Task: estimate the ML-r²SCAN result for the (170) surface plane of Sr-Pd-Nb compound SrPdNb2 [Cmcm, #63].
Answer: surface energy γ 0.98 J/m^2